Machine-learning estimates, not calculations

{"formula": "CdS(110) (F-43m) with a WN(10-10) (P-6m2) overlayer", "xc": "ML-estimated r2SCAN+rVV10", "remark": "this method failed a lab check: work of separation", "work of separation [J m-2]": 0.4}